Surrogate-model predictions for materials that may not exist.

Task: estimate the ML-r2SCAN with HSE06 band edges result for Ga vacancy in GaVO4 [Cmcm] (remark: further charges may be stable).
Answer: E(0/−) - E_VBM 1.32 eV

Q: What does ML-r2SCAN+rVV10 give for C7H9FO3 [P212121, no. 19]?
A: The CBM effective mass is 7.3 m₀.

Q: What does ML-r2SCAN give for ThSb (thorium monoantimonide) [P21/m, no. 11]?
A: The electrical resistivity at 300 K is 25.8 μΩ cm.

Q: What does ML-r2SCAN and PBEsol+U give for NaCrHfS4 [Cm, no. 8]?
A: The static relative permittivity is 19.0.

Task: estimate the ML-HSE06 + SOC result for the interface of In0.5625Al0.0625Ga0.375As with GaAs1−xSbx (x = 0.9375) (substrate: InP(001)) (remark: this method failed a lab check).
Answer: CBM of GaAs0.0625Sb0.9375 relative to In0.5625Al0.0625Ga0.375As 0.80 eV

Task: estimate the ML-r2SCAN result for the largely disordered Pt3La/a-HfO2 interface (remark: a learned potential made the glass; this method failed a lab check).
Answer: eWF 4.22 eV

Q: What does ML-r2SCAN+rVV10 give for Mn5As3Cl [P63/mcm]?
A: The modulus of rigidity is 30.4 GPa.

Q: What does ML-r2SCAN give for a (111)-oriented Ti2Ni9Pt surface [P4/mmm, no. 123]?
A: The E_vac − EF is 4.67 eV.

Q: What does ML-r2SCAN give for a-Si–Al–B–O (19.2 at.% Si, 10.5 at.% Al, 6.5 at.% B and 63.8 at.% O) (remark: a learned potential made the glass)?
A: The ε(0) is 4.53.

Q: What does ML-HSE06 + SOC give for the interface of InxAl1−xP (x = 0.75) with GaAs1−xPx (x = 0.875) (substrate: InP(110)) (remark: this method failed a lab check)?
A: The CBM of GaAs0.125P0.875 relative to In0.75Al0.25P is -0.31 eV.

Task: estimate the ML-r2SCAN result for a (010)-oriented Cu2ZnTeSe2S2 surface [Pc, no. 7].
Answer: valence band maximum below the vacuum level 5.07 eV

Task: estimate the ML-HSE06 result for SrPbO2 [P21/m, no. 11] (remark: without LO-TO splitting).
Answer: highest optical phonon frequency at Γ 547 cm-1

Task: estimate the ML-r2SCAN+rVV10 result for NaIn2PSe2 [I-4m2].
Answer: predicted E_gap 1.17 eV

Task: estimate the ML-r2SCAN+rVV10 result for a (2-10)-oriented Ba5GdWO7F5 surface [P1, no. 1].
Answer: surface energy 0.75 J/m2

Q: What does ML-r2SCAN+rVV10 give for GdI3Cl [P-3, no. 147]?
A: The CBM effective mass is 6.0 m₀.

Task: estimate the ML-HSE06 result for Ba2ScSi2O2Se4F3 [P4/mmm, no. 123].
Answer: predicted E_gap 2.75 eV